Machine-learning estimates, not calculations

1. MoSi₂(101)/TmIn₃(111): ML-predicted r2SCAN+rVV10 ideal work of separation 2.22 J m⁻²
2. TaP(001)/Pt₂Si(112): ML-predicted r2SCAN+rVV10 ideal work of separation 4.27 J m⁻²
3. LaMg₂(111)/Na₂PtO₂(011): ML-predicted r2SCAN+rVV10 (remark: this method failed a lab check: work of separation) ideal work of separation 1.11 J m⁻²
4. Pd₄S(100)/AlN(11-20): ML-predicted r2SCAN+rVV10 (remark: this method failed a lab check: work of separation) ideal work of separation 2.63 J m⁻²
5. MgB₂(0001)/SrSe(100): ML-predicted r2SCAN+rVV10 (remark: this method failed a lab check: work of separation) ideal work of separation 0.85 J m⁻²
6. Ia-3 Lu2O3(100) on Fm-3m PbTe(100): ML-predicted r2SCAN+rVV10 ideal work of separation 0.79 J m⁻²
7. TiW(110) [bcc (110)]/Li₂AgSb(100): ML-predicted r2SCAN+rVV10 (remark: this method failed a lab check: work of separation) ideal work of separation 2.06 J m⁻²
8. MgCN₂(01-12)/AlN(10-10): ML-predicted r2SCAN+rVV10 ideal work of separation 1.95 J m⁻²
9. BaTe₃(001)/LiF(100): ML-predicted r2SCAN+rVV10 ideal work of separation 0.16 J m⁻²
10. NbP(101)/Hf₅Ge₃(10-11): ML-predicted r2SCAN+rVV10 ideal work of separation 3.59 J m⁻²
11. TiAl(110)/CaZn₂As₂(10-11): ML-predicted r2SCAN+rVV10 (remark: this method failed a lab check: work of separation) ideal work of separation 1.48 J m⁻²
12. HfSi₂(111)–AgMg(110) interface: ML-predicted r2SCAN+rVV10 (remark: this method has passed no lab check, and failed one on pairs that react) ideal work of separation 1.99 J m⁻²